{"formula": "Cs₃B₆H₁₂S₄Br", "sg": "P6₃mc, #186", "case": "(101̄0) surface plane, from the bulk band edges", "xc": "ML-HSE06 hybrid DFT", "ionization potential (IP) [eV]": 6.69}
{"formula": "Zn3P2O8", "sg": "C2/m", "case": "(100) surface, from the bulk band edges", "xc": "ML-HSE06 hybrid DFT", "ionization potential (IP) [eV]": 7.88}